Machine-learning estimates for known or invented materials

* rhombohedral La3Zn3BiSb3 in R3c: ML-HSE06 predicted band gap 0.00 eV
* rhombohedral Cr2As2O11 in R-3m: ML-r2SCAN+U+rVV10 shear modulus 29.6 GPa
* amorphous Si52P48 oxynitride with 15% N: ML-r2SCAN+rVV10 (remark: a learned potential made the glass) formation energy -2.37 eV/atom
* Zn0.3125Cd0.6875Se/In0.6875Ga0.3125As0.5P0.5 on InP(001): ML-HSE06+SOC (remark: this method failed a lab check) electron barrier from the first layer into the second 0.00 eV
* Cu3Pd gate on a-HfSiO4: ML-r²SCAN (remark: a learned potential made the glass; this method failed a lab check) effective work function 4.53 eV
* monolayer BiOBr on Au(110): ML-r2SCAN+rVV10 with HSE06 band edges (remark: this method failed a lab check) electron barrier -0.28 eV
* amorphous Hf66Lu24Ta5La5 oxide: ML-r2SCAN+rVV10 (remark: a learned potential made the glass) formation energy -3.73 eV/atom
* orthorhombic Y5Si2Se2 in Cmce: ML-r²SCAN shear modulus 39.8 GPa
* tetragonal MgTaPt6 in P4/mmm: ML-r²SCAN bulk modulus 240 GPa
* single-layer Sb2Te3 supported on Pb (100): ML-r2SCAN+rVV10 unrelaxed work of separation 0.40 J/m²
* Ni6GaMg5 in Immm: ML-r²SCAN plasma frequency 5.38 eV
* Fm-3m Au (111) on a P-6m2 ZrTe (10-11) substrate: ML-r2SCAN+rVV10 (remark: this method failed a lab check) work of separation 2.53 J/m²
* orthorhombic La2ThS5 in Pnma: ML-HSEsol (remark: without LO-TO splitting) top optical phonon 334 cm-1
* tetragonal Zn2BeWN4 in I-4: ML-r²SCAN (remark: without LO-TO splitting) top optical phonon 889 cm-1
* monoclinic ZnEr2V4O12 in C2: ML-r2SCAN+U hole mass 7.2 m_e
* tetragonal Ti4Ga3Ge5 in I-4m2: ML-r²SCAN shear modulus 88 GPa